Estimated by a model fitted to DFT

{"compound": "RuAl (110) on Li2O (110)", "method": "ML-estimated r²SCAN+rVV10", "remark": "this method failed a lab check: a work of adhesion's change between two substrates", "interface separation energy [J m⁻²]": 1.4}